Surrogate-model predictions

polar orthorhombic HfO2, nearest-neighbor pair of S replacing an O atom and a La_Hf substitution
functional: estimated HSE06
binding energy (positive if they attract) (La_Hf(-1) + S_O(+4) → La_Hf–S_O(+3)): 1.21 eV

wurtzite BeO (P63mc), 1NN complex of a vacant O site with a single Co interstitial
functional: ML-estimated HSE06
remark: shallow levels aren't counted
CBM-referenced depth of ε(0/-1): 2.56 eV

baddeleyite (ZrO2), complex of lithium on the zirconium site and titanium at a zirconium site
functional: ML-estimated HSE06
remark: shallow levels aren't counted
-1/-3 level relative to the VBM: 1.74 eV

hexagonal La2O3 (P-3m1), N at a site normally held by O with W on the La sublattice as its nearest neighbour
functional: ML-HSE06
binding energy for E_F pinned at mid-gap: 1.7 eV

zinc-blende ZnSe, mobile interstitial Fe, q = 0
functional: estimated r2SCAN
diffusion barrier: 0.54 eV

wurtzite GaN, Cd_Ga with a neighbouring V_Ga in the -4 charge state
functional: ML-predicted r2SCAN
rate-limiting migration barrier: 2.2 eV

rutile GeO2, single S atom replacing O with interstitial Fe as its nearest neighbour
functional: ML-HSE06
binding energy of the +5 complex: -0.92 eV

Ge (Fd-3m), O migration by the vacancy mechanism, diamond-cubic, on Ge's site, paired with a vacancy of Ge, charge +1
functional: surrogate HSE06
energy barrier for diffusion (excluding formation): 1.48 eV

litharge-type SnO, interstitially diffusing Zr carrying total charge +2
functional: ML-HSE06
activation energy for migration: 1.16 eV

beta-Si3N4 (P63/m), Mn on Si's site next to interstitial Be
functional: surrogate HSE06
remark: shallow levels aren't counted
location of ε(0/-2) above the valence band edge: 4.81 eV

InGaZnO4 (P2/m), Zr-on-Zn substitution adjacent to one Al atom in place of a host Zn atom, an ordered alloy
functional: ML-HSE06
energy released by the reaction Al_Zn(+1) + Zr_Zn(+2) → Al_Zn–Zr_Zn(+3): -0.53 eV

bulk 2H-WSe2, Al on the W site next to substitutional Zn on the W sublattice
functional: surrogate HSE06
remark: shallow levels aren't counted
ε(0/-1) referenced to the valence band edge: 0.34 eV

rhombohedral LaAlO3 (R-3c), complex of Ga at an Al site and substitutional Sr on the La sublattice
functional: estimated HSE06
binding energy in the neutral charge state: 0.05 eV

zinc-blende BAs, Cd on B's site next to Hf on B's site
functional: surrogate HSE06
remark: shallow levels aren't counted
transition level for +1/0 relative to the VBM: 0.21 eV

wurtzite AlN (P63mc), nearest-neighbor pair of a P_Al substitution and Mg in place of one Al atom
functional: surrogate HSE06
binding energy (positive if they attract) (Mg_Al(-1) + P_Al(-2) → Mg_Al–P_Al(-3)): -0.63 eV

diamond cubic Si (Fd-3m), Cl on Si's site next to Pd on Si's site
functional: surrogate HSE06
binding energy (positive if they attract) (Fermi level at the conduction band's bottom): 1.94 eV

4H-SiC, Sb_Si-V_Si pair
functional: ML-predicted HSE06
association energy for Sb_Si(+1) + v_Si(-2) → Sb_Si–v_Si(-1): 1.29 eV

zinc-blende SiGe (F-43m), interstitial K and Sn substituting for Ge side by side, an ordered alloy
functional: surrogate HSE06
stabilization energy of the pair in Sn_Ge(0) + K_i(+1) → Sn_Ge–K_i(+1): 0.11 eV

zinc-blende ZnTe, vacancy-assisted F on Te sites (with V_Te) in charge state -1
functional: ML-estimated HSE06
migration barrier: 2.1 eV

zircon-type ZrSiO4, oxygen vacancy paired with interstitial manganese
functional: ML-estimated HSE06
remark: shallow levels aren't counted
+1/0 level relative to the VBM: 4.59 eV

ZnS, +4 state of Zr on interstitial sites, zinc-blende
functional: estimated HSE06
kinetic barrier to long-range diffusion: 1.9 eV

2H-WS2 (P63/mmc), B on W's site next to N on S's site
functional: estimated HSE06
energy gain upon B_W(-1) + N_S(0) → B_W–N_S(-1): -0.06 eV

GaAs (F-43m), +1 state of Br on As moving with a neighbouring V_As, zinc-blende
functional: estimated HSE06
migration energy: 2.7 eV

fluorite-type CaF2, interstitial vanadium diffusion, net charge +5
functional: surrogate HSE06 hybrid DFT
migration barrier: 2.78 eV

anatase TiO2 (I41/amd), complex of substitutional Ca on the Ti sublattice and a Na_i interstitial
functional: ML-predicted HSE06
complex binding energy for total charge +1: 0.17 eV

Y2O3 (Ia-3), B interstitial in the +3 charge state, bixbyite
functional: estimated r2SCAN
rate-limiting migration barrier: 2.05 eV

θ-Al2O3, complex of a P atom occupying an Al site and a Sb_Al substitution
functional: surrogate HSE06
complex binding energy, P_Al(+2) + Sb_Al(0) → P_Al–Sb_Al(+2): 0.57 eV

MgO, Ni_Mg–V_Mg complex carrying total charge -1, rock-salt
functional: estimated HSE06
migration energy: 2.13 eV

wurtzite ZnO, extra C atom between lattice sites with an extra Zn atom between lattice sites as its nearest neighbour
functional: surrogate HSE06
binding energy (positive if they attract) (C_i(0) + Zn_i(+2) → C_i–Zn_i(+2)): 0.78 eV

HfZrO4 (Pc), C on Hf's site next to Sb on Hf's site, an ordered alloy
functional: ML-predicted HSE06
remark: shallow levels aren't counted
transition level above valence band (+1/-1): 3.76 eV

beta-Ga2O3 (C2/m), nearest-neighbor pair of a beryllium atom at an interstitial site and a fluorine atom occupying an oxygen site
functional: ML-predicted HSE06
remark: shallow levels aren't counted
+3/+1 transition level relative to the CBM (downward): 0.62 eV

Cu2O (Pn-3m), interstitial Sb atom in charge state +5, cuprite
functional: ML-HSE06
migration enthalpy: 1.5 eV